Machine-learning estimates, not calculations

formula, method, remark, work of separation W_sep [J m-2]
Ag(111) on BeAl2O4(100) (olivine structure), ML-r2SCAN+rVV10, this method failed a lab check: a work of adhesion's change between two substrates, 1.14
hexagonal BN(0001) covered by SrMg(110), ML-r2SCAN+rVV10, this method failed a lab check: work of separation, 0.39
Fm-3m NiO(100) on Fm-3m NaBr(100), ML-r2SCAN+rVV10, -, 0.44
I4/m Ti5Te4(110) on P2/c GdTaO4(11-1), ML-r2SCAN+rVV10, this method failed a lab check: work of separation, 0.49
I41md NbP(001) on F-43m NdPdBi(110), ML-r2SCAN+rVV10, this method failed a lab check: work of separation, 2.77
Pmmn Cu3Al(100) on I-42m V3S(101), ML-r2SCAN+rVV10, -, 2.98
SrMg₂Sb₂(0001) covered by MoC(10-10), ML-r2SCAN+rVV10, this method failed a lab check: work of separation, 1.4
Sr₂PdO₃(001) covered by V₂MoO₈(010), ML-r2SCAN+rVV10, -, 1.96
Ag₂BaGeS₄(001) covered by hexagonal YSi₂(11-20), ML-r2SCAN+rVV10, this method failed a lab check: work of separation, 0.63
SiGe(110) covered by HgIn(10-14), ML-r2SCAN+rVV10, this method failed a lab check: work of separation, 1.61
Pt₂Si(101) covered by FeAl₆(111), ML-r2SCAN+rVV10, -, 2.86
P63/mmc Nb2GaC(0001) on Fm-3m ScS(100), ML-r2SCAN+rVV10, -, 2.51
TlAlF₄(001) covered by SrO(100), ML-r2SCAN+rVV10, -, 0.44
Ga₂Se₃(010) covered by Bi(01-12), ML-r2SCAN+rVV10, this method failed a lab check: work of separation, 0.47
RuB₂(100) covered by tetragonal YSi₂(103), ML-r2SCAN+rVV10, -, 2.7
MgH₂(100) covered by Ti₅Te₄(110), ML-r2SCAN+rVV10, this method failed a lab check: work of separation, 0.51